Ba0.5Sr0.5TiO3/NaSbO3 on SrTiO3(001)
functional: an ML model of a dielectric-dependent hybrid + spin-orbit coupling
remark: this method failed a lab check
ΔE_v (Ba0.5Sr0.5TiO3 relative to NaSbO3): 1.12 eV